## tetragonal LaNiCuIn₂ (P4/nmm)
ML-r2SCAN results
compression modulus: 85 GPa

## a-SiO₂/a-HfO₂ heterostructure with a ternary oxide interlayer of 75 cation% U and 25 cation% Sc
ML-r2SCAN results
remark: a learned potential made the glass; this method failed a lab check; the HfO2 is largely crystalline
threshold voltage shift ΔVth: -0.18 V

## hexagonal Ru (P6₃/mmc), Cu in dilute solid solution
ML-r2SCAN results
heat of solution ΔH_sol from the pure element: 0.9 eV

## rhombohedral RhSiTe₃ (R-3), silicon–tellurium anti-site defect pair, charge: 0
ML-r²SCAN+rVV10 results
total energy change on exchanging the positions of two nearby atoms: 2.6 eV

## CrNb2O6 (C2/c)
ML-r2SCAN results
G: 45 GPa

## LaFe2AmO6 (P-3m1)
ML-HSE06 results
predicted band gap Eg: 2.2 eV

## orthorhombic Ba₁₁Ti₈O₂₆(O₂) (Pmmm)
ML-r²SCAN+U results
G: 72 GPa

## cubic TmTl(110)/cubic CdSe(110) interface, lattice match 2
ML-r²SCAN+rVV10 with HSE06 band edges results
remark: this method failed a lab check; 4f levels left out
electron barrier height: -0.4 eV